Estimates, from a fitted model

Each compound, then its ML-estimated compression modulus [GPa]
Br₁₆Pb₂PtRb₁₀ is 12.8
Sm2MnSi3O10 is 127
C₂Ge₁₃ is 92
InTe₃ is 22.2
Zn₀.₉₇Sr₀.₀₃O is 137
NaScTi2O6 (C2/c) is 127
cerium(IV) germanate is 171
CMgMn₂ is 114
PdKSe3 is 22.3
CaO₂Zn is 115
Ir₀.₃Os₀.₇ is 386
Ti3Si0.3Ge0.7C2 is 178
Re0.91Ru0.09 is 367
Hf₀.₀₁Zr₀.₉₉Se₂ is 35.7
Al₁.₀₀₂Fe₀.₀₀₁₅Cr₀.₀₀₁₅HO₂ is 148
Br₁₄Ga₃Rb₅ is 11.7
H₂O₂₆Sr₁₀V₆ is 69
CaFFeP is 83
KN6 is 18.9
Sb₅Zr₆ is 108
In2Ru2O7 is 215
C₂MgO₆Rb₂ is 49.8
Al0.92In0.08Te (Pnnm) is 28.0
Na4P10S21 is 16.5
Sr3AsBO3 is 55
GdPd₂.₈₅Ni₀.₁₅B₀.₃₅ is 146
Cl₈OW₂ is 15.3
SrGa0.49Al0.51Ge is 51
Y₁.₅₃Gd₀.₄₇O₃ is 143
Cu₄O₈Sr₂Y is 117
Ir0.17Sn0.83O2 is 211
HgSe₀.₄₉S₀.₅₁ is 54